Surrogate-model predictions

| Compound | Symmetry | System | Method | Remark | Result |
|---|---|---|---|---|---|
| Si-I | - | Te substituting for Si paired with a Co interstitial | ML-predicted HSE06 | shallow levels aren't counted | ε(+3/+2) above the valence band maximum 0.13 eV |
| 2H-MoS2 | P63/mmc | Mo_i defect and substitutional Si on the S site side by side | ML-predicted HSE06 | shallow levels aren't counted | location of ε(+2/+1) above the valence band edge 0.04 eV |
| zircon-type HfSiO4 | - | Ag on Si's site next to a vacancy of Si | ML-HSE06 | shallow levels aren't counted | energy of the -4/-7 transition above the valence band top 3.8 eV |
| w-AlN | - | complex of one Te atom in place of a host N atom and Mn on the Al sublattice at nearest-neighbour separation | ML-estimated HSE06 | shallow levels aren't counted | +2/+1 charge-state transition energy above the VBM 1.01 eV |
| β-Ga2O3 | - | Fe_Ga-Hf_Ga pair | ML-predicted HSE06 | shallow levels aren't counted | +1/0 level, VBM-referenced 3.24 eV |
| zinc-blende GaAs | F-43m | complex of a Nb_Ga substitution and Se on the As site | ML-HSE06 | shallow levels aren't counted | transition level above valence band (+2/+1) 0.16 eV |
| tetragonal GeO2 | - | Sn_Ge-Y_Ge pair | ML-HSE06 | shallow levels aren't counted | +1/0 thermodynamic level (from VBM) 0.29 eV |
| BN | F-43m | zinc replacing a boron atom next to a vacant boron site | ML-HSE06 | shallow levels aren't counted | E(-2/-3) − E_VBM 3.51 eV |
| diamond | - | Ge occupying one C site in the first coordination shell of the Cl_C substitutional defect | surrogate HSE06 | shallow levels aren't counted | ε(-1/-2) above the valence band maximum 4.85 eV |
| corundum (Al2O3) | - | Sn on Al's site next to a vacancy of Al | ML-HSE06 | shallow levels aren't counted | -2/-4 ionization level above the VBM 6.94 eV |
| beta-Si3N4 | - | extra Mn atom between lattice sites next to the Na-on-Si substitution | ML-predicted HSE06 | shallow levels aren't counted | energy of the -1/-2 transition above the valence band top 2.82 eV |
| monoclinic ZrO2 | - | Mg_Zr substitutional defect in the first coordination shell of substitutional Nb on the Zr site | ML-predicted HSE06 | shallow levels aren't counted | -2/-3 level, VBM-referenced 4.84 eV |
| zinc-blende GaSb | - | F_Sb-Mn_i complex | surrogate HSE06 | shallow levels aren't counted | ε(+1/0) above the valence band maximum 0.25 eV |
| α-GaN | - | Y on the Ga sublattice immediately neighbouring the Cu interstitial | ML-estimated HSE06 | shallow levels aren't counted | transition level above valence band (+1/-1) 3.07 eV |
| 4H-SiC | P63mc | nearest-neighbor pair of titanium in place of one silicon atom and substitutional chlorine on the carbon sublattice | surrogate HSE06 | shallow levels aren't counted | transition level above valence band (+3/+2) 1.33 eV |
| tetragonal SrTiO3 | I4/mcm | substitutional Na on the Sr site as a nearest neighbour of the Zn-on-Ti substitution | ML-estimated HSE06 | shallow levels aren't counted | E(0/-1) − E_VBM 0.48 eV |
| α-quartz SiO2 | - | Cu_Si-Zn_Si complex | ML-estimated HSE06 | shallow levels aren't counted | location of ε(0/-1) above the valence band edge 1.66 eV |
| bulk 2H-WSe2 | - | Cd substituting for W paired with O substituting for Se at nearest-neighbour distance | estimated HSE06 | shallow levels aren't counted | position of the -1/-2 level above the VBM 0.73 eV |
| Si2N2O | Cmc21 | Te_O substitution next to a H_i interstitial | ML-estimated HSE06 | shallow levels aren't counted | location of ε(+2/+1) above the valence band edge 0.19 eV |
| monoclinic HfO2 | - | Sc substituting for Hf next to interstitial Ni | surrogate HSE06 | shallow levels aren't counted | 0/-1 thermodynamic level (from VBM) 3.58 eV |
| germanium | - | carbon interstitial beside a zinc atom occupying a germanium site | ML-HSE06 | shallow levels aren't counted | thermodynamic charge transition level (0/-1) from the valence band 0.29 eV |
| rutile SnO2 | - | Fe on Sn's site next to Si on O's site | ML-predicted HSE06 | shallow levels aren't counted | +6/+4 ionization level above the VBM 1.17 eV |
| hexagonal La2O3 | - | single Ca atom replacing La paired with a single Ti atom replacing La at nearest-neighbour distance | ML-HSE06 | shallow levels aren't counted | -1/-2 thermodynamic level (from VBM) 4.54 eV |
| rutile TiO2 | - | Al on Ti's site next to interstitial Cu | ML-HSE06 | shallow levels aren't counted | thermodynamic charge transition level (0/-1) from the valence band 3.19 eV |
| bixbyite In2O3 | - | Si on O's site next to Sn on In's site | surrogate HSE06 | shallow levels aren't counted | transition level above valence band (+1/0) 1.96 eV |
| crystalline InGaZnO4, with Ga and Zn ordered in rows | - | Na occupying one Zn site in the first coordination shell of Cd at a site normally held by Ga | surrogate HSE06 | shallow levels aren't counted | +1/0 charge-state transition energy above the VBM 0.17 eV |
| wurtzite BeO | P63mc | Si on the Be sublattice in the first coordination shell of an interstitial Cu atom | ML-HSE06 | shallow levels aren't counted | ε(+1/0) above the valence band maximum 7.11 eV |
| HfZrO4 | Pc | complex of germanium at a zirconium site and a N_i interstitial, an ordered alloy | ML-predicted HSE06 | shallow levels aren't counted | location of ε(+2/+1) above the valence band edge 2.06 eV |
| zinc-blende ZnS | - | Ga on S's site next to Si on Zn's site | ML-HSE06 | shallow levels aren't counted | +1/-1 level relative to the VBM 2.82 eV |
| ceria (CeO2) | Fm-3m | Mo on the Ce site paired with substitutional Y on the Ce sublattice | ML-estimated HSE06 | shallow levels aren't counted | energy of the -1/-2 transition above the valence band top 3.4 eV |
| 2H-WS2 | - | 1NN complex of Cu at a site normally held by W with the Be-on-W substitution | estimated HSE06 | shallow levels aren't counted | thermodynamic charge transition level (-1/-2) from the valence band 0.75 eV |
| periclase (MgO) | - | B_Mg substitution next to S substituting for O | ML-HSE06 | shallow levels aren't counted | thermodynamic +1/0 level above the valence band 5.76 eV |